1L-GaTe supported on TiTe2
functional: ML-r2SCAN+rVV10
work per unit area to rigidly separate the interface: 0.24 J/m^2

Ba (110) coating on matlockite-type BiOCl (001)
functional: ML-r2SCAN+rVV10 with HSE06 band edges
n-type SBH: -0.15 eV

LiZnAlO3 [P21, #4]
functional: ML-r2SCAN
m_e*: 0.43 m0

MgMnP2O7 [C2]
functional: ML-r2SCAN+U
m_h*: 15.9 m0

RbAg2ScCl6 [R3, #146]
functional: ML-r2SCAN+rVV10
m_h*: 3.23 m0

In2Ag6Sn3As3(0001) slab [P-3m1, #164]
functional: ML-r2SCAN
E_ads of OOH (r2SCAN): 3.79 eV

Sb2CoS4 [C2/m, #12]
functional: ML-r2SCAN
remark: without LO-TO splitting
maximum zone-center phonon frequency (no LO-TO splitting): 335 cm-1

LiCr2S4(100) slab [Fd-3m, #227]
functional: ML-r2SCAN
WF: 5.68 eV

PtSi3As2 [P1, #1], O(As)
functional: ML-r2SCAN with HSE06 band edges
remark: further charges may be stable
trap level E_t − E_v (+1/0): 0.43 eV

Cu (111) coating on rutile-type SnO2 (101)
functional: ML-r2SCAN+rVV10 with HSE06 band edges
n-type SBH: -0.03 eV

Mg8Si6TeAs12Se [R3, #146]
functional: ML-r2SCAN
electronic dielectric permittivity ε_el (r2SCAN meta-GGA): 7.92

C9H8MoO6 [P21, #4]
functional: ML-r2SCAN+rVV10
estimated E_g: 2.71 eV